At the ML-r2SCAN meta-GGA level, RhPtNaO₄ in Pnma shows a mh* of 4 m0.
According to ML-r2SCAN+rVV10, C12H10O2S2 in P21/c has a mh* of 5 m0.
According to ML-r2SCAN+rVV10, averaged at 300 K, TiZrCaP₂O₁₀ in Pbcn has an avg. mh* of 5 m0.
At the ML-r2SCAN meta-GGA level, LuK₃Si₂O₇ in P6₃/mmc shows a mh* of 2.2 m0.
According to ML-r2SCAN meta-GGA, ZrOSe in P4/nmm has a mh* of 0.5 m0.
According to ML-r2SCAN+rVV10, ThBiNTe₂ in P4/nmm has a mh* of 0.26 m0.
At the ML-r2SCAN meta-GGA level, K4HfTh2Al8Sn2Te22 in P4 shows a mh* of 2.2 m0.
According to ML-r2SCAN meta-GGA, Li₂SiAs₂ in Ibam has a mh* of 0.6 m0.